Wherever a method is named below, the value is a machine-learned estimate of what it would give, not a calculation or measurement. Some random noise has been added.

The defect binding energy (pair and separate parts all uncharged, positive means bound) that estimated DFT-HSE06 assigns to the 1NN complex of Pd occupying one Mo site with an added Ta atom on top of the layer in ML MoSe$_{2}$ is 4.03 eV.
For an overlayer of Ag (001) on scheelite-type HfGeO$_{4}$ (001) with 4.3 atoms/nm² of F at the buried interface (remark: this method failed a lab check: a work of adhesion's change between two substrates), the work of separation expected from estimated r2SCAN+rVV10 is 1.0 J/m2.
The relaxed adhesion energy (work per area to split the interface, minimized over which surface keeps the impurity) that estimated DFT-r2SCAN assigns to Ru (0001) in contact with tugarinovite-type MoO$_{2}$ (-101) across an interface containing Al impurities at 8.6e14 cm⁻² (remark: not checked against measurements) is about 1.7 J/m2.
Q: What is the estimated DFT-HSE06 binding energy of the added interstitial for the complex formed when an extra Pd atom between lattice sites joins the vacancy-centred Sb3V cluster in diamond-cubic Ge (Fd-3m) (remark: all defects neutral)? A: 2.41 eV.
Property: interfacial work of separation; system: RuAl (110)/Sr-ended orthorhombic perovskite-type SrHfO$_{3}$ (101) with 0.40 ML of Si between film and substrate (remark: this method failed a lab check: a work of adhesion's change between two substrates); estimated r2SCAN+rVV10 value: 2.2 J/m2.
With the estimated DFT-HSE06 functional, the binding energy (positive if they attract) (between neutral defects) for interstitial Cr next to interstitial Cu in zinc-blende ZnS (F-43m) works out to about 0.5 eV.
The short answer is that the estimated DFT-r2SCAN bulk-to-interface segregation energy for the Fe_i defect at an interface site in the TaNi$_{2}$/Ge (111) stack (remark: an idealized interface) is about -2.2 eV.
If you need the work of separation (relaxed, with the impurity staying on whichever surface gives the lower energy) for the Ir (111)/CuAl2-type Ni$_{2}$B (101) interface after the addition of 8.4 F atoms per square nanometre (remark: not checked against measurements), estimated DFT-r2SCAN gives 0.8 J/m2.
If estimated DFT-r2SCAN is used for the PdGa$_{5}$ (relaxed from COD 1522867)/Si (001) interface with the S_i defect (remark: an idealized interface), the resulting minimum segregation energy (interface minus semiconductor interior, at the most favourable site) is -3.6 eV.
